Machine-learning estimates, not calculations

Crystal & Functional & Remark & Work per unit area to separate the interface into two free surfaces [J/m2] \\
\hline
MgB2(10-10) (P6/mmm) on top of PtCoO2(01-12) (R-3m) & ML-predicted r²SCAN+rVV10 & - & 3.2 \\
LaCuO3(01-12) (R-3c) on top of AlGa3N4(010) (Cm) [wurtzite (11-20)] & ML-predicted r²SCAN+rVV10 & this method failed a lab check: work of separation & 3.05 \\
Te2O5(10-1) (P2_1) on top of PtF4(010) (Fdd2) & ML-predicted r²SCAN+rVV10 & - & 0.66 \\
NbRh3(100) (Pm-3m) on top of MgF2(101) (P4_2/mnm) & ML-predicted r²SCAN+rVV10 & this method failed a lab check: work of separation & 0.81 \\